Estimated by a model fitted to DFT

Task: estimate the estimated r²SCAN+rVV10 result for Fm-3m Co2FeAl(100) on Fm-3m Pt(100).
Answer: work of separation (WoS) 5.96 J m⁻²

Q: What does estimated r²SCAN+rVV10 give for the hexagonal LiO(101̄2)/tetragonal CdZnTe₂(100) [zincblende (110)] interface?
A: The work of separation (WoS) is 0.78 J m⁻².

Task: estimate the estimated r²SCAN+rVV10 result for the paraelectric BaAl₂O₄(0001)/orthorhombic Zn₂SnO₄(001) [spinel (100)] interface.
Answer: work of separation (WoS) 2.17 J m⁻²

Q: What does estimated r²SCAN+rVV10 give for the α-Al(110)/hexagonal Tc(0001) interface?
A: The work of separation (WoS) is 3.51 J m⁻².

Q: What does estimated r²SCAN+rVV10 give for the η′-Cu₆Sn₅(001)/tetragonal Pt₃Ge(211) interface?
A: The work of separation (WoS) is 2.71 J m⁻².

Task: estimate the estimated r²SCAN+rVV10 result for the L12 NbRh₃(100)/tetragonal BaMoO₄(001) interface (remark: this method failed a lab check: work of separation).
Answer: work of separation (WoS) 1.8 J m⁻²

Task: estimate the estimated r²SCAN+rVV10 result for the rock-salt TbAs(100)/cubic RuAl(100) interface.
Answer: work of separation (WoS) 4.04 J m⁻²

Q: What does estimated r²SCAN+rVV10 give for the cubic VH₂(111)/cubic Si(100) interface (remark: this method failed a lab check: work of separation)?
A: The work of separation (WoS) is 1.55 J m⁻².

Task: estimate the estimated r²SCAN+rVV10 result for the tetragonal NbP(101)/orthorhombic Pt₂Ge₃(100) interface.
Answer: work of separation (WoS) 3.34 J m⁻²

Task: estimate the estimated r²SCAN+rVV10 result for the rhombohedral B(011̄2)/tetragonal ZrO₂(001) interface.
Answer: work of separation (WoS) 3.02 J m⁻²

Q: What does estimated r²SCAN+rVV10 give for the cubic Si(111)/cubic SnTe(100) interface?
A: The work of separation (WoS) is 1.72 J m⁻².

Q: What does estimated r²SCAN+rVV10 give for Fmmm Cs2P3(111) on P-421m BaS3(101)?
A: The work of separation (WoS) is 0.44 J m⁻².

Q: What does estimated r²SCAN+rVV10 give for the orthorhombic Sb₂Se₃(100)/cubic CaSe(100) interface?
A: The work of separation (WoS) is 0.26 J m⁻².

Q: What does estimated r²SCAN+rVV10 give for the hexagonal NiSb(101̄1)/hexagonal NbB₂(112̄0) interface?
A: The work of separation (WoS) is 3.46 J m⁻².

Q: What does estimated r²SCAN+rVV10 give for the cubic BeS(100)/cubic OsSi(110) interface?
A: The work of separation (WoS) is 1.48 J m⁻².

Q: What does estimated r²SCAN+rVV10 give for Sr(001)/Ti-terminated PbTiO₃(100) (remark: this method failed a lab check: a work of adhesion's change between two substrates)?
A: The interfacial cleavage energy is 1.99 J m⁻².

Task: estimate the estimated r²SCAN+rVV10 result for V(110)/Li₂SiO₃(100) (remark: this method failed a lab check: a work of adhesion's change between two substrates).
Answer: interfacial cleavage energy 0.89 J m⁻²

Q: What does estimated r²SCAN+rVV10 give for Zn(0001)/VN(110) (remark: this method has passed no lab check, and failed one on pairs that react)?
A: The interfacial cleavage energy is 2.11 J m⁻².

Task: estimate the estimated r²SCAN+rVV10 result for the rock-salt InTe(100)/trigonal PtS₂(0001) interface (remark: this method failed a lab check: work of separation).
Answer: work of separation (WoS) 0.39 J m⁻²

Task: estimate the estimated r²SCAN+rVV10 result for Cmcm ZrSi(010) on Fm-3m Pd(100).
Answer: work of separation (WoS) 4.09 J m⁻²

Q: What does estimated r²SCAN+rVV10 give for Pnma Ir2Si(001) on P6/mmm YB2(10-11)?
A: The work of separation (WoS) is 3.94 J m⁻².

Task: estimate the estimated r²SCAN+rVV10 result for the hexagonal LaZn₅(101̄0)/trigonal CaMg₂Sb₂(0001) interface (remark: this method failed a lab check: work of separation).
Answer: work of separation (WoS) 1.34 J m⁻²

Q: What does estimated r²SCAN+rVV10 give for the orthorhombic AuSn₄(010)/hexagonal VP(101̄0) interface?
A: The work of separation (WoS) is 1.28 J m⁻².

Q: What does estimated r²SCAN+rVV10 give for the tetragonal ZnCN₂(110)/orthorhombic Ag₂SeO₄(011) interface?
A: The work of separation (WoS) is 0.81 J m⁻².

Q: What does estimated r²SCAN+rVV10 give for the orthorhombic PtSi(011)/cubic V₃Si(111) interface?
A: The work of separation (WoS) is 4.37 J m⁻².

Q: What does estimated r²SCAN+rVV10 give for the hexagonal CaIn₂P₂(0001)/orthorhombic CaH₂(001) interface?
A: The work of separation (WoS) is 1.06 J m⁻².

Task: estimate the estimated r²SCAN+rVV10 result for C2/m TaSb2(10-1) on I4/mmm Li2CN2(101) (remark: this method failed a lab check: work of separation).
Answer: work of separation (WoS) 0.38 J m⁻²

Q: What does estimated r²SCAN+rVV10 give for the hexagonal Pd₂Si(101̄0)/tetragonal NbP(001) interface?
A: The work of separation (WoS) is 4.38 J m⁻².

Q: What does estimated r²SCAN+rVV10 give for the orthorhombic V₃B₄(110)/fcc Co(100) interface?
A: The work of separation (WoS) is 4.41 J m⁻².

Q: What does estimated r²SCAN+rVV10 give for Al₃Sc(111)/polar orthorhombic hafnia-type ZrO₂(210) (remark: this method failed a lab check: a work of adhesion's change between two substrates)?
A: The interfacial cleavage energy is 1.42 J m⁻².

Task: estimate the estimated r²SCAN+rVV10 result for the trigonal ZrTe₂(0001)/trigonal MgI₂(0001) interface (remark: this method failed a lab check: work of separation).
Answer: work of separation (WoS) 0.23 J m⁻²

Task: estimate the estimated r²SCAN+rVV10 result for R3m GeTe(11-20) on Fm-3m SrO(100).
Answer: work of separation (WoS) 0.4 J m⁻²